Values estimated by a neural network for real and hypothetical materials:

Mo₃SeCl₇ in P3m1 by ML-r2SCAN+U+rVV10 → AU 2.6
Ca₁₄AlGa₁₇Ni₁₁ in P2₁/c by ML-r2SCAN meta-GGA → AU 0.5
C16H11F3N2O3 in P-1 by ML-r2SCAN+rVV10 → AU 5
TlSrCrF₆ in P2₁/c by ML-r2SCAN+U → AU 0.9
Pd₃AuAl₄ in R3 by ML-r2SCAN meta-GGA → AU 0.04
La₈Zn₇GeC₈ in I4 by ML-r2SCAN meta-GGA → AU 1.0
Rh2MnIn in P31 by ML-r2SCAN meta-GGA → AU 0.3
Ca8Te2Al in C2/m by ML-r2SCAN meta-GGA → AU 1.6
Ca₅CdTe₆ in C2/m by ML-r2SCAN+rVV10 → AU 0.5
Pt₁₃Mg₃ in Fd3̄m by ML-r2SCAN meta-GGA → AU 0.24
C₇H₁₃PO₂ in P1̄ by ML-r2SCAN+rVV10 → AU 2.2
Be6Zn18PdPt3Rh4 in P63/mmc by ML-r2SCAN meta-GGA → AU 0.24
K3Sm(AsO4)2 in P21/m by ML-r2SCAN meta-GGA → AU 0.8
KMg₉Zr₂In₃Pd₁₀ in P4/mmm by ML-r2SCAN meta-GGA → AU 2.7
PrRh₂B₂C in I4/mmm by ML-r2SCAN meta-GGA → AU 1.4
SrSc₂W₂Sb in Cmcm by ML-r2SCAN meta-GGA → AU 0.6